# Predictions of a model fitted to DFT for possibly hypothetical materials

We ran ML-r²SCAN on monoclinic BaSr2Ag2 (space group P2_1/m, No. 11) and found that its plasma frequency is 2.28 eV.
We ran ML-r2SCAN+rVV10 on tetragonal BaWAs (space group P4/nmm, No. 129) and found that its plasma frequency is 2.71 eV.
We ran ML-r²SCAN on trigonal Sr3Sc3TiGeC (space group P-31c, No. 163) and found that its plasma frequency is 1.61 eV.
When orthorhombic AgBiSe3 (space group Cmcm, No. 63) is calculated with ML-r²SCAN, the plasma frequency is 0.99 eV.
We ran ML-r²SCAN on monoclinic Zr14N19 (space group C2/m, No. 12) and found that its plasma frequency is 1.46 eV.
When hexagonal Tm5Mg26InRh (space group P6_3/mmc, No. 194) is calculated with ML-r²SCAN, the plasma frequency is 2.91 eV.
We ran ML-r²SCAN on hexagonal Y9Hf12Ga9Cu5Ni4 (space group P6_3/mmc, No. 194) and found that its plasma frequency is 1.65 eV.
We ran ML-r²SCAN on monoclinic Rh5Pd (space group C2/m, No. 12) and found that its plasma frequency is 7.31 eV.